ML estimates for known or invented materials.

Task: estimate the ML-r²SCAN result for tetragonal Tb₂Bi₂HPtO₈ (space group P4₂nm).
Answer: 700–1350 nm absorption cross section per volume of a sphere in water in the small-particle limit 6.92 μm²/μm³

Task: estimate the ML-r²SCAN result for Ba21MnPd7Au11 (space group Pm).
Answer: imaginary dielectric function ε2 (interband only) at 5 eV 4.33

Q: What does ML-r2SCAN+U give for orthorhombic Cu₈In₂Na₉SbO₁₆ (space group Fmm2)?
A: The energy of the next same-spin conduction band above the lowest conduction band is 0.19 eV.

Q: What does ML-r2SCAN shifted to the HSE06 gap give for triclinic Sr₄SiN₄ (space group P1̄)?
A: The real refractive index (589 nm) is 2.51.